formula, symmetry, method, hole effective mass mh* [m_0]
Zn₂SnS₂O₂, "Pc, no. 7", ML-DFT-r2SCAN, 1.15